Machine-learning estimates, not calculations

* P6/mmm LaGa2(10-11) on P63/mmc BaAgP(10-12): estimated r2SCAN+rVV10 (remark: this method failed a lab check: work of separation) work per unit area to separate the interface into two free surfaces 1.77 J/m2
* Cmcm BaZnOS(010) on P63/mmc SrAgP(10-12): estimated r2SCAN+rVV10 work per unit area to separate the interface into two free surfaces 0.6 J/m2
* Li<sub>2</sub>CeP<sub>2</sub> (0001) (P-3m1)/Al<sub>2</sub>O<sub>3</sub> (11-23) (R-3c) junction: estimated r2SCAN+rVV10 work per unit area to separate the interface into two free surfaces 1.56 J/m2
* Ir<sub>3</sub>Si (001) (I4/mcm)/BaSb<sub>2</sub>O<sub>6</sub> (10-12) (P-31m) junction: estimated r2SCAN+rVV10 (remark: this method failed a lab check: work of separation) work per unit area to separate the interface into two free surfaces 2.03 J/m2
* NdSe (100) (Fm-3m)/PdP<sub>2</sub>O<sub>6</sub> (010) (Pmna) junction: estimated r2SCAN+rVV10 (remark: this method failed a lab check: work of separation) work per unit area to separate the interface into two free surfaces 1.59 J/m2
* BP (100) (F-43m)/Ba<sub>2</sub>PCl (10-14) (R-3m) junction: estimated r2SCAN+rVV10 work per unit area to separate the interface into two free surfaces 1.84 J/m2
* P-6m2 MoP(10-10) on Pnma BaCeO3(010): estimated r2SCAN+rVV10 (remark: this method failed a lab check: work of separation) work per unit area to separate the interface into two free surfaces 1.63 J/m2
* NaHF<sub>2</sub> (11-20) (R-3m)/SrBi<sub>2</sub>O<sub>4</sub> (100) (C2/m) junction: estimated r2SCAN+rVV10 work per unit area to separate the interface into two free surfaces 0.26 J/m2
* Cu<sub>2</sub>GeTe<sub>3</sub> (101) (Imm2)/CrSBr (001) (Pmmn) junction: estimated r2SCAN+rVV10 (remark: this method failed a lab check: work of separation) work per unit area to separate the interface into two free surfaces 0.23 J/m2
* Mo<sub>3</sub>Te<sub>4</sub> (10-11) (R-3)/BN (100) (F-43m) junction: estimated r2SCAN+rVV10 (remark: this method failed a lab check: work of separation) work per unit area to separate the interface into two free surfaces 0.73 J/m2
* LuPd (111) (Pm-3m)/YSi (010) (Cmcm) junction: estimated r2SCAN+rVV10 work per unit area to separate the interface into two free surfaces 2.31 J/m2
* Zn (10-10) (P6<sub>3</sub>/mmc)/Ra (100) (Im-3m) junction: estimated r2SCAN+rVV10 work per unit area to separate the interface into two free surfaces 1.05 J/m2
* Nb<sub>3</sub>B<sub>2</sub> (111) (P4/mbm)/Os (0001) (P6<sub>3</sub>/mmc) junction: estimated r2SCAN+rVV10 work per unit area to separate the interface into two free surfaces 5.52 J/m2
* NbP (001) (I4<sub>1</sub>md)/MoO<sub>3</sub> (100) (Pnma) junction: estimated r2SCAN+rVV10 (remark: this method failed a lab check: work of separation) work per unit area to separate the interface into two free surfaces 2.55 J/m2
* LaN (100) (Fm-3m)/CaO (100) (Fm-3m) junction: estimated r2SCAN+rVV10 work per unit area to separate the interface into two free surfaces 0.58 J/m2
* Hf<sub>5</sub>Ge<sub>3</sub> (10-10) (P6<sub>3</sub>/mcm)/Cd (0001) (P6<sub>3</sub>/mmc) junction: estimated r2SCAN+rVV10 work per unit area to separate the interface into two free surfaces 2.55 J/m2
* Cu<sub>3</sub>Au (100) (Pm-3m)/Ag (100) (Fm-3m) junction: estimated r2SCAN+rVV10 work per unit area to separate the interface into two free surfaces 2.81 J/m2
* P63/mmc Ti3Al(0001) on Fm-3m Rb2Se(111): estimated r2SCAN+rVV10 (remark: this method failed a lab check: work of separation) work per unit area to separate the interface into two free surfaces 0.46 J/m2
* Si (110) (Fd-3m)/Li<sub>3</sub>N (10-10) (P6/mmm) junction: estimated r2SCAN+rVV10 work per unit area to separate the interface into two free surfaces 1.82 J/m2
* NbC (100) (Fm-3m)/Ta<sub>4</sub>AlC<sub>3</sub> (0001) (P6<sub>3</sub>/mmc) junction: estimated r2SCAN+rVV10 work per unit area to separate the interface into two free surfaces 3.89 J/m2
* I41md TaAs(001) on P213 RuGe(100): estimated r2SCAN+rVV10 (remark: this method failed a lab check: work of separation) work per unit area to separate the interface into two free surfaces 4.8 J/m2
* Ir<sub>2</sub>Si (001) (Pnma)/MgBe<sub>2</sub>N<sub>2</sub> (0001) (P-3m1) junction: estimated r2SCAN+rVV10 (remark: this method failed a lab check: work of separation) work per unit area to separate the interface into two free surfaces 1.54 J/m2
* Pt (100) (Fm-3m)/Mo<sub>3</sub>Ga (110) (Pm-3n) junction: estimated r2SCAN+rVV10 work per unit area to separate the interface into two free surfaces 5.66 J/m2
* ThN (100) (Fm-3m)/BaNb<sub>4</sub>O<sub>6</sub> (100) (P4/mmm) junction: estimated r2SCAN+rVV10 work per unit area to separate the interface into two free surfaces 2.41 J/m2